A fitted model's guesses for materials that may not exist.

Compound & Space group & Functional & Young's modulus [GPa] \\
\hline
CsCa2GaTe4 & Pnma & ML-r²SCAN+rVV10 & 36.2 \\
Pa₂Co₇B₃ & P6/mmm & ML-r2SCAN meta-GGA & 288 \\
Cs₂ScHfV₃O₁₂ & P2₁3 & ML-r²SCAN+U & 89 \\
Nb₂Sb₄O₁₅ & P23 & ML-DFT (PBEsol) & 139 \\
YNb₅C₆ & C2/m & ML-r2SCAN meta-GGA & 476 \\
Ac₂InSn & Amm2 & ML-r2SCAN meta-GGA & 68 \\
C₁₄H₉CuNO₅ & P2₁ & ML-r²SCAN+rVV10 & 20.3 \\
La2B4Mo3Pd & P4 & ML-DFT (PBEsol) & 173 \\
Sc₃SiSe₂ & P3̄m1 & ML-r2SCAN meta-GGA & 132 \\
Hf₂TiSb₃Ru₃ & F4̄3m & ML-r2SCAN meta-GGA & 148 \\
Cs₃SiF₇ & P4/mbm & ML-r2SCAN meta-GGA & 30.8 \\
Zn4Sc3 & P-1 & ML-r2SCAN meta-GGA & 106 \\